Neural-network predictions for known or invented materials (not calculations):

Calculations on cubic CeP2O7 in Pa-3 with ML-r2SCAN+U+rVV10 yield an elastic constant C11 of 165 GPa.